Task: estimate the ML-HSE result for Sr₃Ni₃Ga₄ [R3m].
Answer: estimated band-gap energy 0.00 eV

Q: What does ML-r2SCAN+rVV10 with HSE06 band edges give for the interface between Ni(111) and orthorhombic perovskite-structured CaZrO₃(001)?
A: The barrier height ΦBn is 1.94 eV.

Q: What does ML-r2SCAN+rVV10 give for MnBeCd₃Te₅ [P-1]?
A: The incompressibility is 43.2 GPa.

Task: estimate the ML-HSE result for Cs₂AgYF₆ [Fm-3m].
Answer: electronic dielectric constant 2.28